A fitted model's guesses for materials that may not exist:

Q: What does ML-r2SCAN give for Sr4IrGa3 (Pmm2, No. 25)?
A: The mean sound speed is 2.07 km/s.

Q: What does ML-r²SCAN with HSE06 band edges give for N_O in SrSO4 (Pnma, No. 62) (remark: further charges may be stable)?
A: The transition level below conduction band (0/-1) is 5.36 eV.

Task: estimate the ML-r2SCAN result for CaBi2As2O7 (R32, No. 155).
Answer: predicted least direct gap slope with log volume 1.55 eV

Task: estimate the ML-r2SCAN result for GeRh4Al (Cmmm).
Answer: elastic constant (C33) 339 GPa

Task: estimate the ML-r2SCAN result for Mg3SnZn2 (P4/mmm, No. 123).
Answer: resistivity times mean free path along best axis 8.3 ×10⁻¹⁶ Ω m²

Q: What does ML-r²SCAN+U give for Zn2(AsO4)Cl (P21/m, No. 11)?
A: The highest phonon frequency is 940 cm-1.

Q: What does ML-r²SCAN+rVV10 with HSE06 band edges give for Rh on H's site in Y2H4Se (R-3m) (remark: further charges may be stable)?
A: The transition level below conduction band (0/-1) is 0.78 eV.

Q: What does ML-r2SCAN give for BiZrCuSi4 (Cmcm, No. 63)?
A: The sunlight absorbed by an opaque piece is 39.2 %.

Q: What does ML-HSE06 + SOC give for In0.9375Ga0.0625As0.1875P0.8125/AlAs0.875P0.125 on InP(001)?
A: The predicted second layer's gap is 1.62 eV.

Q: What does ML-r²SCAN + SOC give for WTe2SO12 (P-1)?
A: The valence spin splitting is 0.00 meV.

Task: estimate the ML-r²SCAN shifted to the HSE06 gap result for Ra4Tl4Zn3CoRu4O24 (I-4, No. 82).
Answer: direct absorption at 589 nm 8.6 per μm

Q: What does ML-r²SCAN + SOC give for AgWSbO6 (P-31c, No. 163)?
A: The valence spin splitting coefficient α is 0.0000 eV Å.

Q: What does ML-r²SCAN+U+rVV10 shifted to the HSE06 gap give for K2Tl2ZnCl6 (C2/m, No. 12)?
A: The onset of direct absorption at 10 per μm is 5.01 eV.

Task: estimate the ML-HSE06, on the structure from r²SCAN, of the electrons alone, at long wavelengths result for La17YO24I6 (P2/m).
Answer: birefringence 0.065

Q: What does ML-r²SCAN+rVV10 give for TiN(100) (Fm-3m) covered by TaB(010) (Cmcm), lattice match 2?
A: The shortest distance across is 2.15 Å.

Task: estimate the ML-PBEsol result for Mn3SbB4 (Pmmm, No. 47).
Answer: size of the spin polarisation at Fermi level 1.0 %